Output of a DFT surrogate for real and hypothetical materials

Crystal	Symmetry	System	Theory	Remark	Result
LiGe3AsTe5(010)	Cm	from the bulk band edges	ML-r2SCAN+rVV10	-	ionization energy 4.82 eV
LaMoB3(10-3)	P21/m	-	ML-DFT (r2SCAN)	-	oxygen adsorption energy calculated with the r²SCAN functional -2.69 eV
Mo(110) on CoSi2(111) (fluorite structure)	-	-	ML-r2SCAN+rVV10	this method failed a lab check	interfacial work of separation 4.46 J m-2
Rh4IrPt7	P-3m1	-	ML-DFT (r2SCAN)	-	shear elastic modulus 106 GPa
Hf(0001) on MgTiO3(10−14) (ilmenite structure)	-	-	ML-r2SCAN+rVV10 with HSE06 band edges	-	n-SBH 0.71 eV
Zn3CrIn2Ag3F18	P222	-	ML-r2SCAN+rVV10	-	hole effective mass m_h* 14.7 m0
Li4Ca3Ti2N6(20-1)	C2/m	-	ML-r2SCAN+rVV10	-	surface formation energy 1.01 J m-2
Be2ZnCdSe4	Pm	-	ML-HSEsol	-	estimated energy gap 2.73 eV
GaGe2Si4As	I-4	P-for-Ge substitution (P_Ge)	ML-r2SCAN with HSE06 band edges	further charges may be stable	(+1/0) charge transition level above the VBM 1.07 eV
Al0.73Hf0.15Ti0.12O1.635 glass	-	-	ML-r2SCAN+rVV10	a learned potential made the glass	mass density 4.51 g cm⁻³
Rb3Ag3P2	R-3m	-	ML-r2SCAN+rVV10	-	isotopically pure average lattice thermal conductivity at room temperature (r2SCAN, BTE) 0.85 W/m-K
As5C6S14Se75 glass	-	-	ML-r2SCAN with HSE06's shift	a learned potential made the glass; this method failed a lab check	estimated E_g (Tauc) 1.59 eV
R-3m KYS2(0001) on P4mm CaTiO3(100), fit 3	-	-	ML-r2SCAN+rVV10	this method failed a lab check	interfacial work of separation 0.37 J m-2
RbVCl4·2H2O(11-1)	C2/c	from the bulk band edges	ML-hybrid DFT (HSE06)	-	ionization energy 6.89 eV
AuCu3(110)	I4132	-	ML-RPBE	-	E_ad of H using RPBE -0.03 eV
MgAl2(GeO4)2(OH)2·8H2O	P-1	-	ML-DFT (r2SCAN)	-	hole effective mass m_h* 12.8 m0